Estimates for ideal, clean interfaces

## Pm-3m ScPt3(111) on Pm-3m YbPd(111)
ML-predicted r²SCAN+rVV10 results
work of separation: 3 J/m²